Calculated results with some random noise added

Calculations on a pair made of a Si-on-C antisite defect and O in an interstitial position in 4H-silicon carbide with approximate HSE06 yield a transition level above valence band (0/-2) of 2.53 eV.
With approximate HSE06, we obtain for a pair made of C at the O position and F at the O position in β-gallium oxide a transition level below conduction band (+1/-1) of 1.08 eV.